Estimated by a model fitted to DFT

{"compound": "corundum (aluminum oxide)", "system": "lithium at the aluminum position complexed with lithium at the aluminum position", "method": "ML-estimated HSE06", "pairing energy (energy cost of separating the pair) for Li(Al)^• + Li(Al)^• → (Li(Al)-Li(Al))^•• [eV]": 0.8}
{"compound": "wurtzite gallium(III) nitride", "system": "calcium at the gallium position complexed with rhenium at the gallium position", "method": "surrogate HSE06", "pairing energy (energy cost of separating the pair) for neutral pair from neutral constituents [eV]": 2.79}